These calculated values have been blurred a little, so none is exact

* 4H-SiC [P63mc], complex of Al on the Si site and an As_Si substitution: approximate HSE06 binding energy (positive if they attract) (Fermi level at the valence band's top) 0.48 eV
* alpha-GaN, nearest-neighbor pair of Li at a Ga site and a Ca_Ga substitution: approximate HSE06 (remark: the host may rearrange around Ca_Ga–Li_Ga(0)) E_B (neutral) 1.49 eV
* monoclinic ZrO2, La substituting for Zr paired with a F atom at an interstitial site: approximate HSE06 (remark: F_i can rearrange into a lower defect) defect-pair binding energy for La_Zr(-1) + F_i(-1) → La_Zr–F_i(-2) 0.49 eV